{"compound": "CsSeAg", "space_group": "Pnma, #62", "method": "ML-r²SCAN + SOC", "hole-band spin splitting [meV]": 0.00}
{"compound": "MgPo", "space_group": "R3m, #160", "method": "ML-r²SCAN + SOC", "hole-band spin splitting [meV]": 0.00}
{"compound": "Cs2K6NaAg3As5", "space_group": "P-1", "method": "ML-r²SCAN + SOC", "hole-band spin splitting [meV]": 0.00}
{"compound": "SrHg2Pb2F10", "space_group": "P-1", "method": "ML-r²SCAN + SOC", "hole-band spin splitting [meV]": 0.00}
{"compound": "CsNaLiAlO3", "space_group": "Ama2, #40", "method": "ML-r²SCAN + SOC", "hole-band spin splitting [meV]": 0.10}
{"compound": "WSi2O7", "space_group": "C2, #5", "method": "ML-r²SCAN + SOC", "hole-band spin splitting [meV]": 0.00}
{"compound": "strontium chromium oxide (SrCr2O7)", "space_group": "C2/c, #15", "method": "ML-r²SCAN + SOC", "hole-band spin splitting [meV]": 0.00}
{"compound": "K4Se2Br4Cl7F", "space_group": "P1, #1", "method": "ML-r²SCAN + SOC", "hole-band spin splitting [meV]": 6.26}